# Surrogate-model predictions for real and hypothetical materials

[ML-r2SCAN+rVV10] amorphous Bi46Ta37Mo17 oxide (remark: a learned potential made the glass): formation energy = -2.3 eV/atom
[ML-r2SCAN+rVV10] amorphous Zr0.67Ba0.16Al0.11La0.06OxNy (N/(N+O) = 0.26) (remark: a learned potential made the glass): formation energy = -3.0 eV/atom
[ML-r2SCAN+rVV10] amorphous Hf0.55Al0.45OxNy (N/(N+O) = 0.36) (remark: a learned potential made the glass): formation energy = -2.8 eV/atom
[ML-r2SCAN+rVV10] amorphous Hf0.71Zr0.15Y0.14O1.93 (remark: a learned potential made the glass): formation energy = -3.8 eV/atom
[ML-r2SCAN+rVV10] amorphous Al7As83Sb10 (remark: a learned potential made the glass): formation energy = 0.0 eV/atom
[ML-r2SCAN+rVV10] amorphous La34Se66 (remark: a learned potential made the glass): formation energy = -1.7 eV/atom
[ML-r2SCAN+rVV10] amorphous Ta0.74Ge0.16Si0.06Nb0.04O2.39 (remark: a learned potential made the glass): formation energy = -2.8 eV/atom
[ML-r2SCAN+rVV10] amorphous Al0.46B0.3Si0.24OxNy (N/(N+O) = 0.76) (remark: a learned potential made the glass): formation energy = -1.6 eV/atom